Surrogate-model predictions for materials that may not exist.

ML-r2SCAN meta-GGA gives KIO in I4/mmm, tetragonal an electron effective mass m* of 0.7 mₑ.